{"compound": "scandium trialuminide (111)/wurtzite-type aluminum nitride (11−20)", "method": "ML-r²SCAN+rVV10", "remark": "this method failed a lab check", "work of separation [J/m²]": 1.88}
{"compound": "sodium(110)/Ti-ended 312 MAX-type titanium aluminum carbide 312 (0001)", "method": "ML-r²SCAN+rVV10", "remark": "this method failed a lab check", "work of separation [J/m²]": 1.39}
{"compound": "bismuth(0001)/zirconia(111) (baddeleyite type)", "method": "ML-r²SCAN+rVV10", "remark": "this method failed a lab check", "work of separation [J/m²]": 0.35}
{"compound": "strontium(111)/calcium hexaboride-type yttrium hexaboride (111)", "method": "ML-r²SCAN+rVV10", "remark": "this method failed a lab check", "work of separation [J/m²]": 1.40}
{"compound": "W(110) on CaWO4(112) (scheelite structure)", "method": "ML-r²SCAN+rVV10", "remark": "this method failed a lab check", "work of separation [J/m²]": 1.21}
{"compound": "gold(001)/wurtzite-type aluminum nitride (10−10)", "method": "ML-r²SCAN+rVV10", "remark": "this method failed a lab check", "work of separation [J/m²]": 1.90}
{"compound": "Pt(001) on Bi2O3(−101) (bismite structure)", "method": "ML-r²SCAN+rVV10", "remark": "this method failed a lab check", "work of separation [J/m²]": 1.28}
{"compound": "nickel(111)/litharge-type tin monoxide (001)", "method": "ML-r²SCAN+rVV10", "remark": "this method failed a lab check", "work of separation [J/m²]": 1.75}
{"compound": "copper(001)/titanium disilicide (001) (C49 type)", "method": "ML-r²SCAN+rVV10", "remark": "this method failed a lab check", "work of separation [J/m²]": 3.20}
{"compound": "Ag(001) on TeO2(100) (paratellurite structure)", "method": "ML-r²SCAN+rVV10", "remark": "this method failed a lab check", "work of separation [J/m²]": 0.45}
{"compound": "titanium(0001)/anti-CdI2-type tantalum hemicarbide (01−11)", "method": "ML-r²SCAN+rVV10", "remark": "this method failed a lab check", "work of separation [J/m²]": 4.61}
{"compound": "yttrium(0001)/SrO-ended cubic perovskite-type strontium titanate (001)", "method": "ML-r²SCAN+rVV10", "remark": "this method failed a lab check", "work of separation [J/m²]": 1.63}
{"compound": "Ir(001) on Ni2B(112) (CuAl2 structure)", "method": "ML-r²SCAN+rVV10", "remark": "this method failed a lab check", "work of separation [J/m²]": 4.98}
{"compound": "thallium(0001)/bixbyite-type yttrium oxide (110)", "method": "ML-r²SCAN+rVV10", "remark": "this method failed a lab check", "work of separation [J/m²]": 0.67}
{"compound": "ruthenium(0001)/Zr-ended aluminium diboride-type zirconium diboride (0001)", "method": "ML-r²SCAN+rVV10", "remark": "this method failed a lab check", "work of separation [J/m²]": 5.42}
{"compound": "lanthanum(001)/alumina(0001) (corundum type)", "method": "ML-r²SCAN+rVV10", "remark": "this method failed a lab check", "work of separation [J/m²]": 1.75}
{"compound": "antimony(0001)/Sn-ended orthorhombic perovskite-type strontium stannate (010)", "method": "ML-r²SCAN+rVV10", "remark": "this method failed a lab check", "work of separation [J/m²]": 0.61}
{"compound": "antimony(0001)/titanium disilicide (010) (C54 type)", "method": "ML-r²SCAN+rVV10", "remark": "this method failed a lab check", "work of separation [J/m²]": 0.94}
{"compound": "copper(111)/silica(111) (α-cristobalite type)", "method": "ML-r²SCAN+rVV10", "remark": "this method failed a lab check", "work of separation [J/m²]": 0.64}
{"compound": "palladium(111)/bixbyite-type scandium oxide (110)", "method": "ML-r²SCAN+rVV10", "remark": "this method failed a lab check", "work of separation [J/m²]": 1.36}
{"compound": "chromium(110)/rutile-type tin dioxide (101)", "method": "ML-r²SCAN+rVV10", "remark": "this method failed a lab check", "work of separation [J/m²]": 3.72}
{"compound": "zirconium(0001)/ζ-Fe2N-type ditungsten carbide (111)", "method": "ML-r²SCAN+rVV10", "remark": "this method failed a lab check", "work of separation [J/m²]": 4.43}
{"compound": "lead(111)/orthorhombic perovskite-type strontium hafnate (001)", "method": "ML-r²SCAN+rVV10", "remark": "this method failed a lab check", "work of separation [J/m²]": 0.59}
{"compound": "strontium(001)/matlockite-type lanthanum oxybromide (001)", "method": "ML-r²SCAN+rVV10", "remark": "this method failed a lab check", "work of separation [J/m²]": 0.31}